Estimates from a network trained on simulations (not simulated directly)

ML-r²SCAN+rVV10 gives MnAu3Ga20Se32 (space group Fmm2) a mean atomic volume of 24.6 Å³ per atom.